To the reader: each result here is what a machine-learned model estimates the named functional would give, not a calculation or measurement. Some random noise has been added.

The estimated HSE06 value of the interstitial trapping energy for a cluster of three P substituted next to a vacancy in Ge (Fd-3m) with the Al_i defect attached (remark: all defects neutral) is 4.8 eV.
If estimated HSE06 is used for the first-neighbour pair formed by the Cd-on-Ga substitution and one Mn atom in an interstitial position in zinc-blende GaP, the resulting association energy (energy released on pairing, with all species neutral) is about 2.26 eV.
Method: estimated r2SCAN; property: best-site segregation energy; structure: the N interstitial located at the SiGe(001)/V3Si (A15) boundary (remark: an idealized interface); value: about -3.02 eV.
For substitutional Sc on the Ce site immediately neighbouring one Re atom in place of a host Ce atom in CeO2, the pairing energy (isolated neutral defects minus neutral pair, positive if bound) expected from estimated HSE06 is 1.0 eV.
System: the Bi(0001)-on-TaN(10-10) (tungsten carbide structure) interface carrying Zr at 8.9 atoms per nm² (remark: this method has passed no lab check, and failed one on pairs that react); functional: estimated r2SCAN+rVV10; relaxed interfacial work of separation: 2.6 J/m².
